Surrogate-model predictions

* monoclinic hafnium oxide in P2_1/c, No. 14, nearest-neighbor C_Hf–Na_i pair: surrogate HSE06 binding energy (positive if they attract) (C_Hf(-4) + Na_i(+1) → C_Hf–Na_i(-3)) 2.57 eV
* rock-salt magnesium oxide, nearest-neighbor As_O–Be_Mg pair: surrogate HSE06 (remark: shallow levels aren't counted) transition level above valence band (0/-1) 3.06 eV
* alpha-quartz germanium dioxide, nearest-neighbor W_Ge–Cu_i pair: estimated HSE06 binding energy (positive if they attract) (W_Ge(0) + Cu_i(+1) → W_Ge–Cu_i(+1)) 0.62 eV
* α-quartz silica in P3_221, No. 154, nearest-neighbor S_O–Zn_Si pair: estimated HSE06 binding energy (positive if they attract) (S_O(+1) + Zn_Si(0) → S_O–Zn_Si(+1)) 4.78 eV
* rutile titanium dioxide in P4_2/mnm, No. 136, nearest-neighbor Hf_Ti–C_i pair: estimated HSE06 (remark: shallow levels aren't counted) transition level below conduction band (0/-1) 0.45 eV
* 2H-molybdenum disulfide in P6_3/mmc, No. 194, nearest-neighbor Mg_Mo–Mg_Mo pair: ML-HSE06 (remark: shallow levels aren't counted) transition level above valence band (0/-1) 0.37 eV
* bixbyite indium oxide, nearest-neighbor Mo_In–H_i pair: ML-estimated HSE06 binding energy (positive if they attract) (Mo_In(+1) + H_i(+1) + e⁻ → Mo_In–H_i(+1)) -0.28 eV
* alpha-SnO in P4/nmm, Cl on O's site next to P on Sn's site: surrogate HSE06 binding energy (positive if they attract) (Cl_O(+1) + P_Sn(-1) → Cl_O–P_Sn(0)) 0.72 eV
* HfZrO4 in Pc, B on Hf's site next to O on Hf's site, an ordered alloy: surrogate HSE06 binding energy (positive if they attract) (between neutral defects) 1.48 eV
* β-gallium oxide, migration of the helium interstitial, charge state 0: surrogate r2SCAN migration barrier 0.54 eV
* sphalerite zinc telluride, nearest-neighbor Li_Zn–O_Te pair: ML-predicted HSE06 binding energy (positive if they attract) (Li_Zn(-1) + O_Te(0) → Li_Zn–O_Te(-1)) 0.56 eV
* zinc-blende ZnS, nearest-neighbor Si_Zn–H_i pair: surrogate HSE06 binding energy (positive if they attract) (Si_Zn(+2) + H_i(+1) → Si_Zn–H_i(+3)) -0.77 eV